Properties predicted by machine learning for known or invented materials (not simulated directly).

InSbSe2 [P-6m2], (0001) slab / an ML model of the study of adsorption in HSE06+D4 (starting from r²SCAN's structures) / ΔE_ads(CO) at the HSE06-D4 level -0.1 eV
Y2Ti2SiO9 [C2/m] / ML-r²SCAN / K_0 162 GPa
defect chalcopyrite zinc aluminum telluride (100)/monoclinic gallium telluride (20-1) interface / ML-r²SCAN+rVV10 (remark: this method failed a lab check) / interface separation energy 0.1 J m⁻²
amorphous Si0.62Zr0.26B0.12O1.94 / ML-r²SCAN+rVV10 (remark: a learned potential made the glass) / material density 2.9 g/cm^3
amorphous Ti0.63Nb0.19B0.18O2.005 / ML-r²SCAN (remark: a learned potential made the glass) / static dielectric constant ε_0 23
Cd3Te2S [Cc], S self-interstitial (S_i), under the most favorable growth conditions for the defect / ML-r²SCAN+rVV10 with HSE06 band edges (remark: further charges may be stable) / ΔH_f (E_F = E_VBM + E_g/2) 1.7 eV
Y2MgPt4Si3 [P-4m2] / ML-r²SCAN / unscreened plasma frequency 4.3 eV
LuFe3(BO3)4 [P3121] / ML-r²SCAN+U / m_h* 4 m_e
FeThTl2 [Fm-3m] / ML-BEEF-vdW / ΔE_f 0.0 eV/atom
Fe8Ti3O18 [Cm] / ML-r²SCAN+U / conduction-band effective mass 9 m_e
a-SiO2/a-HfO2 (oxide layer: 50% Ca + 50% Sc) / ML-r²SCAN (remark: a learned potential made the glass; this method failed a lab check; the HfO2 is largely crystalline) / ΔV_th -0.52 V
TiFeSi [Pnma], (001) slab / ML-r²SCAN / work function 4.0 eV
BaZr2F10 [C2/c], Ce on the Ba site (CeBa) / ML-HSE (remark: further charges may be stable) / ε(+/0) − E_v 6.3 eV
Li2B29 [P6222] / ML-r²SCAN / ΔE_f -0.1 eV/atom
amorphous Ga10Ge16S74 / ML-r²SCAN+rVV10 (remark: a learned potential made the glass) / formation energy per atom (E_form) -0.2 eV/atom
NiGe(BO3)2 [R-3], (3-1-21) slab / ML-r²SCAN / VBM depth below vacuum 7.2 eV